Machine-learning estimates, not calculations

## NdGa2 (0001) [P6/mmm] on Ta2O5 (100) [C2/c]
estimated r2SCAN+rVV10 results
remark: this method failed a lab check: work of separation
work of interfacial separation: 1.91 J m⁻²

## P63/mmc Ta4AlC3(0001) on R-3 La4Ti3O12(01-12)
estimated r2SCAN+rVV10 results
remark: this method failed a lab check: work of separation
work of interfacial separation: 1.5 J m⁻²

## ZnS (110) [F-43m] on YOF (0001) [R-3m]
estimated r2SCAN+rVV10 results
work of interfacial separation: 0.29 J m⁻²

## SrTe (100) [Fm-3m] on Sr2Sn (100) [Pnma]
estimated r2SCAN+rVV10 results
work of interfacial separation: 0.49 J m⁻²

## MoP2 (010) [Cmc21] on ScNbO4 (010) [P2/c]
estimated r2SCAN+rVV10 results
remark: this method failed a lab check: work of separation
work of interfacial separation: 0.53 J m⁻²

## PtTe2 (0001) [P-3m1] on Sc2C (0001) [P-3m1]
estimated r2SCAN+rVV10 results
work of interfacial separation: 2.15 J m⁻²

## NaBr (100) [Fm-3m] on AlN (10-10) [P63mc]
estimated r2SCAN+rVV10 results
work of interfacial separation: 0.73 J m⁻²

## Cr3C (001) [Pnma] on HgCdO2 (100) [C2/m]
estimated r2SCAN+rVV10 results
remark: this method failed a lab check: work of separation
work of interfacial separation: 3.47 J m⁻²

## YZn (100) [Pm-3m] on YNi2 (111) [Fd-3m]
estimated r2SCAN+rVV10 results
work of interfacial separation: 3.11 J m⁻²

## TiB2 (0001) [P6/mmm] on SrZn2P2 (0001) [P-3m1]
estimated r2SCAN+rVV10 results
remark: this method failed a lab check: work of separation
work of interfacial separation: 2.96 J m⁻²

## NbP (001) [I41md] on Ni5Ge3 (110) [C2]
estimated r2SCAN+rVV10 results
work of interfacial separation: 4.03 J m⁻²

## Ni (111) on top of Pd2Si (11−21)
estimated r2SCAN+rVV10 results
remark: this method has passed no lab check, and failed one on pairs that react
work of separation (WoS): 3.61 J m⁻²

## Nb3Au (111) [Pm-3n] on ZrGe2 (010) [Cmcm]
estimated r2SCAN+rVV10 results
work of interfacial separation: 3.65 J m⁻²

## Bi (0001) [R-3m] on Ho2O2Se (0001) [P-3m1]
estimated r2SCAN+rVV10 results
remark: this method failed a lab check: work of separation
work of interfacial separation: 0.33 J m⁻²

## Cu3Al (001) [Pmmn] on SrF2 (111) [Fm-3m]
estimated r2SCAN+rVV10 results
remark: this method failed a lab check: work of separation
work of interfacial separation: 0.48 J m⁻²

## ZrRh3 (110) [Pm-3m] on TiS3 (10-1) [P21/m]
estimated r2SCAN+rVV10 results
remark: this method failed a lab check: work of separation
work of interfacial separation: 3.17 J m⁻²

## TaN (10-10) [P-6m2] on AgCuS (010) [Cmcm]
estimated r2SCAN+rVV10 results
remark: this method failed a lab check: work of separation
work of interfacial separation: 0.53 J m⁻²

## Pnma Pt3Ge2(100) on P213 PtAl(110)
estimated r2SCAN+rVV10 results
work of interfacial separation: 3.33 J m⁻²

## ScRh3 (110) [Pm-3m] on TiAl3 (001) [I4/mmm]
estimated r2SCAN+rVV10 results
work of interfacial separation: 4.77 J m⁻²

## Pbam PbZrO3(001) on Fm-3m SnF3(100)
estimated r2SCAN+rVV10 results
work of interfacial separation: 0.99 J m⁻²

## Nb (111) [Im-3m] on RbLuS2 (10-14) [R-3m]
estimated r2SCAN+rVV10 results
remark: this method failed a lab check: work of separation
work of interfacial separation: 1.36 J m⁻²

## ThIr5 (0001) [P6/mmm] on Sr2ZnN2 (001) [I4/mmm]
estimated r2SCAN+rVV10 results
remark: this method failed a lab check: work of separation
work of interfacial separation: 2.17 J m⁻²

## WC (11-20) [P-6m2] on W (110) [Im-3m]
estimated r2SCAN+rVV10 results
work of interfacial separation: 5.56 J m⁻²

## YCu5 (10-10) [P6/mmm] on AgAlO2 (11-20) [P63/mmc]
estimated r2SCAN+rVV10 results
remark: this method failed a lab check: work of separation
work of interfacial separation: 2.7 J m⁻²